{"formula": "rhombohedral GdNi3Cu9", "sg": "R32", "xc": "ML-r²SCAN, quasi-harmonic to first order", "r2SCAN-calculated average linear thermal expansivity at T = 300 K [ppm/°C]": 13.2}
{"formula": "rhombohedral Th3AsN3", "sg": "R-3", "case": "As vacancy", "xc": "ML-HSE06", "remark": "further charges may be stable", "(0/−1) thermodynamic transition level above the valence band edge [eV]": 1.49}